# Machine-learning estimates for known or invented materials (not simulated directly)

With ML-r²SCAN with HSE06 band edges, we obtain for substitutional F on the Se site (F_{Se}) in Rh2Ge3Se3 (space group R-3) (at the defect's most favorable μ limit) (remark: further charges may be stable) a defect formation energy at the valence band maximum (q = -1) of 2.6 eV.

With ML-r²SCAN+rVV10, we obtain for the Zn (0001)/Al-terminated LiAlO2 (101) (γ-LiAlO2 type) interface (remark: this method failed a lab check) a work of adhesion Wad (at most 2γ_metal) of 0.9 J/m².

With ML-r2SCAN, we obtain for LaRu2RhB2 (space group Cmmm) a visible light transmittance of a 10 nm film of 28 %.

Calculations on Tb3WO6(BO3) (space group P63) with ML-r²SCAN shifted to the HSE06 gap (remark: 4f levels left out) yield an estimated absorption onset energy minus bandgap of 0.20 eV.